Estimates from a network trained on simulations for possibly hypothetical materials (not simulated directly):

Calculations on K2Ir2PtSi3 [Cmcm] with ML-r²SCAN yield an estimated VBM–CBM gap of 0.0 eV.
With ML-r²SCAN+rVV10, we obtain for Sb(0001) on CoO-ended PtCoO2(01−11) (delafossite structure) (remark: this method failed a lab check) a reversible work per unit area to separate the interface into two free surfaces of 1.3 J/m².